Surrogate-model predictions

Within ML-estimated r2SCAN+rVV10, TaC(100) deposited on Ta(110) is found to have a work of separation of 4.2 J/m².
Within ML-estimated r2SCAN+rVV10, NdTe(100) deposited on BaO(100) (remark: this method failed a lab check: work of separation) is found to have a work of separation of 0.5 J/m².
Within ML-estimated r2SCAN+rVV10, VIr$_{3}$(100) deposited on PtGe(001) is found to have a work of separation of 4.08 J/m².
Bi$_{4}$Se$_{3}$(0001) deposited on hexagonal ZnS(0001)A [4H polytype] was studied in ML-estimated r2SCAN+rVV10 (remark: this method failed a lab check: work of separation), where its work of separation equals 0.84 J/m².
Within ML-estimated r2SCAN+rVV10, TaMoN(001) deposited on Nb(110) is found to have a work of separation of 2.73 J/m².
Ibam Ti6Ge5(110) on P31c Ge3N4(10-10) was studied in ML-estimated r2SCAN+rVV10 (remark: this method failed a lab check: work of separation), where its work of separation equals 3.21 J/m².
I-42d MgSiAs2(101) on Fm-3m NaBr(110) was studied in ML-estimated r2SCAN+rVV10, where its work of separation equals 0.43 J/m².
Fm-3m Ca(100) on Im-3m Cr(110) was studied in ML-estimated r2SCAN+rVV10, where its work of separation equals 2.14 J/m².
Within ML-estimated r2SCAN+rVV10, Ca$_{3}$WO$_{6}$(001) deposited on ZnSe(110) is found to have a work of separation of 1 J/m².
Within ML-estimated r2SCAN+rVV10, MgB$_{9}$N(10$\bar{1}$1) deposited on MgF$_{2}$(101) is found to have a work of separation of 0.81 J/m².
PdSi(011) deposited on Mo(110) was studied in ML-estimated r2SCAN+rVV10, where its work of separation equals 3.83 J/m².
Within ML-estimated r2SCAN+rVV10, Cu$_{3}$Au(110) deposited on ZrSe$_{3}$(001) (remark: this method failed a lab check: work of separation) is found to have a work of separation of 1.43 J/m².
P6/mmm LaGa2(0001) on Fm-3m DyH2(111) was studied in ML-estimated r2SCAN+rVV10, where its work of separation equals 1.79 J/m².
Within ML-estimated r2SCAN+rVV10, Co$_{2}$FeAl(111) deposited on cubic ZrO$_{2}$(111) (remark: this method failed a lab check: work of separation) is found to have a work of separation of 1.47 J/m².
Within ML-estimated r2SCAN+rVV10, TaN(10$\bar{1}$0) [P$\bar{6}$m2] deposited on MnPd(110) is found to have a work of separation of 2.37 J/m².
ZrCoBi(110) deposited on SrS(100) was studied in ML-estimated r2SCAN+rVV10, where its work of separation equals 0.9 J/m².
Cu$_{3}$Al(100) deposited on Pt$_{2}$Te$_{3}$(0001) was studied in ML-estimated r2SCAN+rVV10, where its work of separation equals 1.13 J/m².
GaSe(0001) [P6$_{3}$/mmc] deposited on La$_{2}$Pd$_{2}$O$_{5}$(110) was studied in ML-estimated r2SCAN+rVV10, where its work of separation equals 0.49 J/m².
Within ML-estimated r2SCAN+rVV10, SrSn(010) deposited on tetragonal BaTiO$_{3}$(110) (remark: this method failed a lab check: work of separation) is found to have a work of separation of 0.88 J/m².
Pnma Pt2Ge3(100) on I4/m CsAgO(110) was studied in ML-estimated r2SCAN+rVV10 (remark: this method failed a lab check: work of separation), where its work of separation equals 0.76 J/m².
Within ML-estimated r2SCAN+rVV10, La$_{2}$Zr$_{2}$O$_{7}$(110) deposited on Cu$_{3}$TaS$_{4}$(110) is found to have a work of separation of 0.75 J/m².
Within ML-estimated r2SCAN+rVV10, Li(100) deposited on CuAl$_{2}$(110) is found to have a work of separation of 1.85 J/m².
Within ML-estimated r2SCAN+rVV10, Pm-3m NbO(100) on P63/mmc Sr(10-10) is found to have a work of separation of 2.21 J/m².
Within ML-estimated r2SCAN+rVV10, Pm-3m Fe4N(111) on I4/mcm Pt3Ge(101) is found to have a work of separation of 4.36 J/m².